Properties predicted by machine learning for possibly hypothetical materials

With ML-r2SCAN, we obtain for SiO₂/HfO₂ (amorphous, oxide dipole layer with Lu/U = 75/25) (remark: a learned potential made the glass; this method failed a lab check; the HfO2 is largely crystalline) a threshold voltage shift of -0.14 V.
Calculations on SiO₂/HfO₂ (amorphous, oxide dipole layer with Te/Nb = 75/25) with ML-r2SCAN (remark: a learned potential made the glass; this method failed a lab check; the HfO2 is largely crystalline) yield a threshold voltage shift of -0.80 V.
Calculations on SiO₂/HfO₂ (amorphous, oxide dipole layer with Tb/Li = 75/25) with ML-r2SCAN (remark: a learned potential made the glass; this method failed a lab check; the HfO2 is largely crystalline) yield a threshold voltage shift of -0.59 V.
With ML-r2SCAN, we obtain for SiO₂/HfO₂ (amorphous, oxide dipole layer with Sc/B = 75/25) (remark: a learned potential made the glass; this method failed a lab check; the HfO2 is largely crystalline) a threshold voltage shift of -0.13 V.
Calculations on SiO₂/HfO₂ (amorphous, oxide dipole layer with Al/Hg = 75/25) with ML-r2SCAN (remark: a learned potential made the glass; this method failed a lab check; the HfO2 is largely crystalline) yield a threshold voltage shift of -0.34 V.
With ML-r2SCAN, we obtain for SiO₂/HfO₂ (amorphous, oxide dipole layer with Pm/Po = 75/25) (remark: a learned potential made the glass; this method failed a lab check; the HfO2 is largely crystalline) a threshold voltage shift of -0.76 V.
With ML-r2SCAN, we obtain for a-SiO₂/TaO_x/a-HfO₂ (3.6×10¹⁴ Ta atoms/cm² in the interlayer) (remark: a learned potential made the glass; this method failed a lab check; the HfO2 is largely crystalline) a threshold voltage shift of -0.22 V.
Calculations on amorphous SiO2/HfO2 with an oxide layer of U, at 10.9×10¹⁴ cations/cm² with ML-r2SCAN (remark: a learned potential made the glass; this method failed a lab check; the HfO2 is largely crystalline) yield a threshold voltage shift of -0.26 V.